Rough figures, taken from calculations and perturbed at random

approximate hybrid DFT (HSE06) run on Hf1 O4 Zr1 (Pc, no. 7), hafnium-site aluminum next to oxygen-site nitrogen, alloy with ordered site occupancy finished: Eb (positive if bound) for Al(Hf)^1- + N(O)^1- ⇌ (Al(Hf)–N(O))^2- = -0.42 eV
approximate hybrid DFT (HSE06) run on zircon-type ZrSiO4, silicon-site phosphorus next to silicon-site phosphorus finished: (0/2−) transition level below the conduction band = 0.78 eV